Formula & Symmetry & Theory & Estimated band gap [eV] \\
\hline
Lu2BiO2 & Amm2, orthorhombic & ML-r²SCAN+rVV10 & 0.00 \\
LiSi2C2 & R-3m, rhombohedral & ML-r²SCAN & 0.82 \\
MgZn4O5 & P1, triclinic & ML-r²SCAN & 1.67 \\
CaYZn2 & P4/mmm, tetragonal & ML-r²SCAN & 0.00 \\
Mg3Nb3MoOsRh4 & Pmmm, orthorhombic & ML-r²SCAN & 0.00 \\
ScAl4Fe6Rh5W4 & I4/m, tetragonal & ML-r²SCAN & 0.00 \\
CePNTe & C2, monoclinic & ML-r²SCAN & 0.17 \\
Ti7Si & Im-3m & ML-r²SCAN & 0.00 \\
Mg6Ir2Cu & P-3m1 & ML-r²SCAN & 0.00 \\
LaAu2Zn4 & P4_2/mnm, tetragonal & ML-r²SCAN & 0.00 \\
Cs2BaSnTe4 & I-42m & ML-r²SCAN & 1.42 \\
LiAlCr4S8 & F-43m & ML-r²SCAN & 1.60 \\